Calculated results with some random noise added

wurtzite GaN (P63mc), B on Ga's site next to Cd on Ga's site | approximate HSE06 | transition level below conduction band (0/-1) 3.01 eV
θ-Al2O3 (C2/m), N on O's site next to a vacancy of Al | approximate HSE06 (remark: N_O–v_Al can rearrange into a lower defect) | binding energy (positive if they attract) (between neutral defects) 3.05 eV